Compound, Symmetry, Method, Result
GdTi2Mn6V3Sn2, P3m1, ML-DFT-r2SCAN, atomization energy per atom with SOC 4.0 eV per atom
intermetallic W7Co, No. 229, ML-r2SCAN+rVV10, energetic preference for ferromagnetism over the lowest-lying alternative ordering 0 meV per magnetic atom